Compound & Symmetry & Functional & Highest plasma frequency [eV] \\
\hline
Bi₂Ta₂Mg₃N₄ & P6₃mc & ML-DFT (r2SCAN) & 5.8 \\